Values estimated by a neural network

With ML-r²SCAN+rVV10, we obtain for amorphous Te95As5 (remark: a learned potential made the glass) a mass per unit volume of 5.72 g/cm^3.
With ML-r²SCAN+rVV10, we obtain for amorphous Ge0.8Si0.2OxNy (N/(N+O) = 0.05) (remark: a learned potential made the glass) a mass per unit volume of 3.47 g/cm^3.